Machine-learning estimates, not calculations

At the ML-HSE06 level, the B_Hf-O_i complex in monoclinic HfO2 (remark: shallow levels aren't counted) shows a -1/-3 level relative to the VBM of 2.66 eV.